To the reader: each result here is what a machine-learned model estimates the named functional would give, not a calculation or measurement. Some random noise has been added.

Estimated relaxed work of separation (impurity left on the energetically preferred surface) for an interface holding C at a coverage of 0.87 ML between Cd(0001) and B-ended CuAl2-type Mo2B(001) (remark: this method has passed no lab check, and failed one on pairs that react) (ML-r2SCAN+rVV10): 0.9 J/m².
For the work of separation (relaxed separated slabs minus the joined interface, per unit area, with the impurity on its preferred side) of an overlayer of In(101) on Hf-ended SrHfO3(101) (orthorhombic perovskite structure) with a sheet density of 3.0e14 O atoms per cm² at the buried interface (remark: this method failed a lab check: a work of adhesion's change between two substrates), ML-r2SCAN+rVV10 yields 1.3 J/m2.
The value we adopt for the ML-r2SCAN segregation energy per dopant atom of an extra Mn atom between lattice sites at the interface that Si(111) forms with ScPt3 (remark: an idealized interface) is -1.5 eV.
The value we adopt for the ML-r2SCAN best-site segregation energy of one W atom in an interstitial position located at the Si(110)/Au2Ga (relaxed from COD 1510410) boundary (remark: an idealized interface) is about -1.7 eV.
In ML-r2SCAN, the segregation energy (final minus initial energy as the dopant leaves the semiconductor interior for the best interface site) associated with an interstitial Zn atom at the interface between GdSi2 and Ge(111) (remark: an idealized interface) is -2.2 eV.
Within the ML-r2SCAN approximation, the minimum segregation energy (interface minus semiconductor interior, at the most favourable site) for the Ge_Si substitutional defect at the boundary between Si(110) and a film of YC2 (relaxed from COD 1532420) (remark: an idealized interface) takes the value 0.07 eV.
The complex binding energy (sum of the two neutral formation energies minus that of the neutral pair) obtained with ML-HSE06 for interstitial Ni immediately neighbouring Li on the Si sublattice in Si is 2.50 eV.
